Rough figures, taken from calculations and perturbed at random

tetragonal SrTiO3 (I4/mcm), nearest-neighbor pair of substitutional La on the Sr sublattice and a F_O substitution
functional: approximate HSE06
remark: sensitive to the host's soft mode; the perfect host can distort, which the reference lacks
binding energy, neutral complex from neutral partners: -0.4 eV

quartz (SiO2) (P3221), first-neighbour pair formed by substitutional C on the Si site and a single N atom replacing O
functional: approximate HSE06
E_B (neutral): 1.15 eV

α-Al2O3 (R-3c), Ca on the Al site paired with a H_i interstitial
functional: approximate HSE06
neutral complex dissociation energy: 6.42 eV

bixbyite In2O3, Hf on In's site next to N on O's site
functional: approximate HSE06
binding energy for all-neutral constituents: 0.92 eV

monoclinic HfO2 (P21/c), Mg on Hf's site next to Y on Hf's site
functional: approximate HSE06
stabilization energy of the pair in Mg_Hf(-2) + Y_Hf(-1) → Mg_Hf–Y_Hf(-3): -0.3 eV

wurtzite BeO, B_Be-V_O complex
functional: approximate HSE06
remark: B_Be–v_O can rearrange into a lower defect
association energy for B_Be(+1) + v_O(+2) → B_Be–v_O(+3): -0.88 eV

beta-Ga2O3, Be_Ga-Fe_Ga complex
functional: approximate HSE06
binding energy of the -2 complex: -0.44 eV

alpha-quartz GeO2, Si on Ge's site next to a vacancy of Ge
functional: approximate HSE06
remark: Si_Ge–v_Ge(0) has rearranged away from the named sites; the host may rearrange around Si_Ge–v_Ge(0); Si_Ge–v_Ge can rearrange into a lower defect; v_Ge can rearrange into a lower defect
neutral-state association energy: 0.86 eV

2H-MoS2, phosphorus atom occupying a sulfur site beside a phosphorus atom occupying a sulfur site
functional: approximate HSE06
remark: P_S–P_S(-2) has its parts in two layers
binding energy (attraction positive) for P_S(-1) + P_S(-1) → P_S–P_S(-2): 0.16 eV

silicon, Se at a Si site beside substitutional Au on the Si sublattice
functional: approximate HSE06
binding energy in the neutral charge state: 1.34 eV

MgO (Fm-3m), N substituting for O and substitutional N on the O site on neighbouring sites
functional: approximate HSE06
remark: N_O–N_O(+4) may not be converged
binding energy (positive if they attract) (N_O(+1) + N_O(+3) → N_O–N_O(+4)): 4 eV

hexagonal La2O3 (P-3m1), complex of germanium replacing a lanthanum atom and yttrium substituting for lanthanum
functional: approximate HSE06
binding energy with pair and constituents neutral: 0.42 eV